| Compound | Space group | System | Method | Remark | Result |
|---|---|---|---|---|---|
| NaMoO2(AsO4) | Pna21 | Mo vacancy | ML-HSE06 | further charges may be stable | ε(0/-1) − E_v 2.30 eV |
| Bi3Au5ReSb3As6 | No. 147 | (10-11) slab | an ML model of the study of adsorption in HSE06 (starting from r2SCAN's structures) | - | HSE06 adsorption energy of H -0.24 eV |
| Al4CaS7 | No. 31 | Ag_Ca center | ML-r2SCAN with HSE06 band edges | further charges may be stable | ε(0/-1) − E_v 1.38 eV |
| SnBa2 | No. 62 | (101) slab, from the bulk band edges | ML-r2SCAN | - | E_vac − E_VBM 2.50 eV |
| non-crystalline tin aluminum indium oxide (Sn0.5Al0.27In0.23O1.75) | - | - | ML-r2SCAN with HSE06's shift | a learned potential made the glass; this method failed a lab check | predicted band gap energy by the Tauc method 2.63 eV |
| Ra2HfS4 | I4/mmm | - | ML-r2SCAN0 | - | total (electronic + ionic) dielectric constant 23.6 |
| AuAc4NaO8 | No. 65 | - | ML-r2SCAN | - | total (electronic + ionic) dielectric constant 18.3 |
| NaCs2NO4 | No. 11 | - | ML-r2SCAN | - | effective hole mass 12.9 m_0 |
| CrGe | P213 | - | ML-r2SCAN | - | orientation-averaged linear expansion coefficient α(300 K) 23.0 ppm/°C |
| spinel zinc thioaluminate | - | H_i center | an ML model of the study of a defect (r2SCAN, against HSE06's band edges) | further charges may be stable | E_f(defect) at E_F = (E_V + E_C)/2 for the most favorable chemical potentials 1.93 eV |
| ErAs/H-terminated diamond (111) contact | - | - | ML-r2SCAN | - | specific interface energy γ_i 0.29 J/m² |
| AcThZnOF7 | P-1 | - | ML-r2SCAN, quasi-harmonic to first order | - | α_V/3 at 300 K (r2SCAN) 13.0 ppm/°C |